Machine-learning estimates, not calculations

estimated r2SCAN+rVV10 predicts that a CuAu(001)/GeSb₂Te₄(0001) junction (remark: this method failed a lab check: work of separation) has a work of separation (WoS) of 1.39 J/m².
estimated r2SCAN+rVV10 predicts that a film of Pt(111) on C49-structured HfSi₂(111) (remark: this method has passed no lab check, and failed one on pairs that react) has an interfacial cleavage energy of 4.52 J/m².
estimated r2SCAN+rVV10 predicts that an Ir₄Si₅(100)/CuInS₂(101) junction (remark: this method failed a lab check: work of separation) has a work of separation (WoS) of 1.26 J/m².
estimated r2SCAN+rVV10 gives a Ni₃Si(100)/SnO(001) junction (remark: this method failed a lab check: work of separation) a work of separation (WoS) of 2.1 J/m².
estimated r2SCAN+rVV10 gives Fm-3m Au(111) on P4/mbm Hf3Ge2(110) a work of separation (WoS) of 3.59 J/m².
estimated r2SCAN+rVV10 predicts that F-43m NiMnSb(110) on P4/mmm MnPt(001) has a work of separation (WoS) of 2.97 J/m².
estimated r2SCAN+rVV10 predicts that a ScTe(101̄1)/V(100) junction has a work of separation (WoS) of 2.69 J/m².
estimated r2SCAN+rVV10 gives Pbcn MgNb2O6(100) on R-3m RbTmO2(0001) a work of separation (WoS) of 0.83 J/m².
estimated r2SCAN+rVV10 gives P4/mcc TaTe4(100) on P2/c ScNbO4(11-1) (remark: this method failed a lab check: work of separation) a work of separation (WoS) of 0.4 J/m².
estimated r2SCAN+rVV10 predicts that a film of Fe(110) on rock salt-structured KCl(001) (remark: this method failed a lab check: a work of adhesion's change between two substrates) has an interfacial cleavage energy of 0.44 J/m².
estimated r2SCAN+rVV10 predicts that a CaAg(111)/MnAl(001) junction has a work of separation (WoS) of 2.09 J/m².
estimated r2SCAN+rVV10 gives a FePt(100)/Ru₅Si₃(110) junction a work of separation (WoS) of 4.32 J/m².
estimated r2SCAN+rVV10 predicts that P-31m SrSb2O6(10-12) on I41/a CaZnF4(001) has a work of separation (WoS) of 1.2 J/m².
estimated r2SCAN+rVV10 gives an IrO₂(110)/KHgF₃(110) junction (remark: this method failed a lab check: work of separation) a work of separation (WoS) of 2.11 J/m².
estimated r2SCAN+rVV10 gives a GdAlO₃(001)/GdTaO₄(001) junction a work of separation (WoS) of 1.83 J/m².
estimated r2SCAN+rVV10 gives a film of Cu₃Au(111) on rock salt-structured ZrN(110) (remark: this method has passed no lab check, and failed one on pairs that react) an interfacial cleavage energy of 2.76 J/m².
estimated r2SCAN+rVV10 predicts that a Ru(101̄1)/BaSiO₃(001) junction (remark: this method failed a lab check: work of separation) has a work of separation (WoS) of 0.92 J/m².
estimated r2SCAN+rVV10 predicts that a FeAl₃Si₂(100)/CoSi(100) junction has a work of separation (WoS) of 2.66 J/m².
estimated r2SCAN+rVV10 gives a Sr(101̄1)/TiTe₂(0001) junction a work of separation (WoS) of 1.48 J/m².
estimated r2SCAN+rVV10 predicts that P63/mmc Ti(10-10) on P63/mmc SrIn2P2(0001) (remark: this method failed a lab check: work of separation) has a work of separation (WoS) of 2.9 J/m².
estimated r2SCAN+rVV10 predicts that a WN(101̄0)/TiTc(100) junction has a work of separation (WoS) of 3.32 J/m².
estimated r2SCAN+rVV10 gives a TiO(201)/VN(100) junction a work of separation (WoS) of 2.6 J/m².
estimated r2SCAN+rVV10 predicts that a ScS(100)/HfGe₂(010) junction has a work of separation (WoS) of 2.49 J/m².
estimated r2SCAN+rVV10 gives a NdB₆(111)/AlTi₄N₃(0001) junction a work of separation (WoS) of 3.88 J/m².